Machine-learning estimates, not calculations

YAg(110) [Pm-3m] on NiAl(111) [Pm-3m] by ML-predicted r2SCAN+rVV10 -> work of separation (WoS) 3.18 J/m2
Er(0001) [P63/mmc] on ErMg(111) [Pm-3m] by ML-predicted r2SCAN+rVV10 -> work of separation (WoS) 2.34 J/m2
Zr3O(0001) [R-3c] on Al2O3(0001) [R-3c] by ML-predicted r2SCAN+rVV10 (remark: this method failed a lab check: work of separation) -> work of separation (WoS) 2.03 J/m2
ZnTe(111)A [F-43m] on BN(111)A [F-43m] by ML-predicted r2SCAN+rVV10 -> work of separation (WoS) 1.28 J/m2
P-31m Ta2N(0001) on Fm-3m CaTe(100) by ML-predicted r2SCAN+rVV10 (remark: this method failed a lab check: work of separation) -> work of separation (WoS) 1.61 J/m2
SrZn2P2(0001) [P-3m1] on B(01-12) [R-3m] by ML-predicted r2SCAN+rVV10 -> work of separation (WoS) 2.12 J/m2
LuIr2(110) [Fd-3m] on Ti2InN(0001) [P63/mmc] by ML-predicted r2SCAN+rVV10 -> work of separation (WoS) 5.15 J/m2
RbErO2(10-14) [R-3m] on Ba2ZnO3(001) [C2/c] by ML-predicted r2SCAN+rVV10 -> work of separation (WoS) 0.85 J/m2
Li(100) [Im-3m] on ZrGe2(010) [Cmcm] by ML-predicted r2SCAN+rVV10 -> work of separation (WoS) 2.4 J/m2
Co2MnSi(110) [Fm-3m] on Al(111) [Fm-3m] by ML-predicted r2SCAN+rVV10 -> work of separation (WoS) 3.4 J/m2
W2B(101) [I4/mcm] on AlSb(110) [F-43m] by ML-predicted r2SCAN+rVV10 (remark: this method failed a lab check: work of separation) -> work of separation (WoS) 2.6 J/m2
PtAl(110) [P213] on TaON(100) [P21/c] by ML-predicted r2SCAN+rVV10 (remark: this method failed a lab check: work of separation) -> work of separation (WoS) 1.93 J/m2
ZrMo2(111) [Fd-3m] on Pt(110) [Fm-3m] by ML-predicted r2SCAN+rVV10 -> work of separation (WoS) 5.79 J/m2
CaZnF4(001) [I41/a] on GeAsSe(001) [Pnna] by ML-predicted r2SCAN+rVV10 -> work of separation (WoS) 0.36 J/m2
Pd7Se4(010) [P21212] on Cr3C2(001) [Pnma] by ML-predicted r2SCAN+rVV10 -> work of separation (WoS) 3.28 J/m2
LaSb(100) [Fm-3m] on HfPdSn(100) [F-43m] by ML-predicted r2SCAN+rVV10 (remark: this method failed a lab check: work of separation) -> work of separation (WoS) 2.15 J/m2
TaN(11-20) [P-62m] on InGaAs2(001) [P-4m2] [zincblende (100)] by ML-predicted r2SCAN+rVV10 (remark: this method failed a lab check: work of separation) -> work of separation (WoS) 0.86 J/m2
MgAu(111) [Pm-3m] on Co2MnGa(110) [Fm-3m] by ML-predicted r2SCAN+rVV10 -> work of separation (WoS) 2.45 J/m2
Pnnm CuSe2(001) on Fm-3m CaO(100) by ML-predicted r2SCAN+rVV10 (remark: this method failed a lab check: work of separation) -> work of separation (WoS) 0.53 J/m2
YB12(110) [Fm-3m] on Pd(111) [Fm-3m] by ML-predicted r2SCAN+rVV10 -> work of separation (WoS) 4.03 J/m2
Tc(10-11) [P63/mmc] on YB12(111) [Fm-3m] by ML-predicted r2SCAN+rVV10 -> work of separation (WoS) 6.13 J/m2
YNi2(111) [Fd-3m] on TiTe2(0001) [P-3m1] by ML-predicted r2SCAN+rVV10 -> work of separation (WoS) 1.92 J/m2
Ti3AlC2(0001) [P63/mmc] on RbLaSe2(0001) [R-3m] by ML-predicted r2SCAN+rVV10 (remark: this method failed a lab check: work of separation) -> work of separation (WoS) 0.33 J/m2
Pm-3m TiRu(100) on I41/a ZrGeO4(001) by ML-predicted r2SCAN+rVV10 (remark: this method failed a lab check: work of separation) -> work of separation (WoS) 3.46 J/m2